Machine-learning estimates for possibly hypothetical materials (not simulated directly)

According to ML-r2SCAN+rVV10, the Pnma SnS(100)/Pna21 BiInO3(100) interface, fit 3 has a shortest film–substrate distance of 2.16 Å.

At the ML-r2SCAN level, KNa2AlO3 (space group No. 2) shows a frequency of the strongest IR mode of 740 cm^-1.